{"formula": "Na0.5K0.5TaO3–BiSc0.75Al0.25O3 heterointerface (substrate: K0.5Na0.5TaO3(001))", "xc": "an ML model of a dielectric-dependent hybrid + spin-orbit coupling", "remark": "this method failed a lab check", "conduction band offset Ec(BiAl₀.₂₅Sc₀.₇₅O₃) − Ec(K₀.₅Na₀.₅TaO₃) [eV]": 0.48}